## Ta$_{3}$CSb(0 1 1) surface in Cmcm
ML-DFT (r2SCAN) results
surface energy: 1.55 J/m²